Surrogate-model predictions

* PdF4(110) (Fdd2)/BP(111)B (F-43m): ML-predicted r²SCAN+rVV10 interfacial work of separation 5.11 J/m²
* Ir(001)/TiAl-terminated antiperovskite-type Ti3AlN(001) stack: ML-predicted r²SCAN+rVV10 (remark: this method has passed no lab check, and failed one on pairs that react) interfacial work of separation 5.56 J/m²